{"compound": "Al1 F1 S1", "space_group": "#131", "method": "ML-r2SCAN meta-GGA", "vibrational free energy at 50 K [meV atom⁻¹]": 58}
{"compound": "YCo2Ta3", "space_group": "P4/mmm", "method": "ML-r2SCAN meta-GGA", "vibrational free energy at 50 K [meV atom⁻¹]": 28}
{"compound": "barium tetraborate (BaB4O7)", "space_group": "#31", "method": "ML-r2SCAN meta-GGA", "vibrational free energy at 50 K [meV atom⁻¹]": 118}
{"compound": "Bi2NiSiS6", "space_group": "P1", "method": "ML-r²SCAN+rVV10", "vibrational free energy at 50 K [meV atom⁻¹]": 39}
{"compound": "B1 Cs3 S3", "space_group": "#62", "method": "ML-r2SCAN meta-GGA", "vibrational free energy at 50 K [meV atom⁻¹]": 34}
{"compound": "trithallium phosphate (Tl3PO4)", "space_group": "#173", "method": "ML-r2SCAN meta-GGA", "vibrational free energy at 50 K [meV atom⁻¹]": 58}
{"compound": "Ba2 Br1 Ho1 La2 O6", "space_group": "#11", "method": "ML-r2SCAN meta-GGA", "vibrational free energy at 50 K [meV atom⁻¹]": 41}
{"compound": "Co1 Ge7 Mn2 V3", "space_group": "#180", "method": "ML-r2SCAN meta-GGA", "vibrational free energy at 50 K [meV atom⁻¹]": 35}
{"compound": "Fe1 Ge1 Mg1 Te6", "space_group": "#215", "method": "ML-r²SCAN+U", "vibrational free energy at 50 K [meV atom⁻¹]": 21}
{"compound": "Ca3MgO4", "space_group": "Pm-3m", "method": "ML-r2SCAN meta-GGA", "vibrational free energy at 50 K [meV atom⁻¹]": 56}
{"compound": "Cs1 La1 Te3 Zn1", "space_group": "#63", "method": "ML-r²SCAN+rVV10", "vibrational free energy at 50 K [meV atom⁻¹]": 15}
{"compound": "Mg2Al4W2IN9", "space_group": "P212121", "method": "ML-r²SCAN+rVV10", "vibrational free energy at 50 K [meV atom⁻¹]": 84}
{"compound": "KBO2", "space_group": "R-3m", "method": "ML-r2SCAN meta-GGA", "vibrational free energy at 50 K [meV atom⁻¹]": 95}
{"compound": "dibismuth tritelluride (Bi2Te3)", "space_group": "#62", "method": "ML-r²SCAN+rVV10", "vibrational free energy at 50 K [meV atom⁻¹]": 12}
{"compound": "gadolinium hafnate (Gd2Hf2O7)", "space_group": "#2", "method": "ML-r2SCAN meta-GGA", "vibrational free energy at 50 K [meV atom⁻¹]": 60}
{"compound": "CoTe2", "space_group": "P-1", "method": "ML-r²SCAN+rVV10", "vibrational free energy at 50 K [meV atom⁻¹]": 25}
{"compound": "Fe1 P3", "space_group": "#2", "method": "ML-r2SCAN meta-GGA", "vibrational free energy at 50 K [meV atom⁻¹]": 64}
{"compound": "Ir3 Mg2 O8", "space_group": "#166", "method": "ML-r2SCAN meta-GGA", "vibrational free energy at 50 K [meV atom⁻¹]": 70}
{"compound": "C8H16CuN8Pt", "space_group": "#2", "method": "ML-r²SCAN+rVV10", "vibrational free energy at 50 K [meV atom⁻¹]": 208}
{"compound": "Er1 K1 O2", "space_group": "#166", "method": "ML-r2SCAN meta-GGA", "vibrational free energy at 50 K [meV atom⁻¹]": 48}
{"compound": "F7 Sr1 Tc1", "space_group": "#4", "method": "ML-r²SCAN+U", "vibrational free energy at 50 K [meV atom⁻¹]": 53}
{"compound": "K3Ca2TaO6", "space_group": "C2/m", "method": "ML-r2SCAN meta-GGA", "vibrational free energy at 50 K [meV atom⁻¹]": 53}
{"compound": "As2 Be3 O18 P4", "space_group": "#162", "method": "ML-r2SCAN meta-GGA", "vibrational free energy at 50 K [meV atom⁻¹]": 103}
{"compound": "N14 Pu1 Sn1 Sr11 Th3", "space_group": "#60", "method": "ML-r2SCAN meta-GGA", "vibrational free energy at 50 K [meV atom⁻¹]": 44}
{"compound": "Ruddlesden–Popper GTOS", "method": "ML-r2SCAN meta-GGA", "vibrational free energy at 50 K [meV atom⁻¹]": 57}
{"compound": "Bi2 F1 Na1 O3", "space_group": "#11", "method": "ML-r²SCAN+rVV10", "vibrational free energy at 50 K [meV atom⁻¹]": 45}
{"compound": "Al3 Fr4 Mg3 Na2 P5 Sb2", "space_group": "#71", "method": "ML-r2SCAN meta-GGA", "vibrational free energy at 50 K [meV atom⁻¹]": 31}
{"compound": "Cu1 Pb1 S3 Y1", "space_group": "#62", "method": "ML-r²SCAN+rVV10", "vibrational free energy at 50 K [meV atom⁻¹]": 29}
{"compound": "Ga1 Sr3", "space_group": "#59", "method": "ML-r2SCAN meta-GGA", "vibrational free energy at 50 K [meV atom⁻¹]": 13}
{"compound": "Al1 F3 O1 Sr1", "space_group": "#14", "method": "ML-r2SCAN meta-GGA", "vibrational free energy at 50 K [meV atom⁻¹]": 63}
{"compound": "Ag1 Bi1 Na2", "space_group": "#63", "method": "ML-r²SCAN+rVV10", "vibrational free energy at 50 K [meV atom⁻¹]": 17}
{"compound": "Ba3 Fe1 O6 Rh1", "space_group": "#15", "method": "ML-r²SCAN+U", "vibrational free energy at 50 K [meV atom⁻¹]": 51}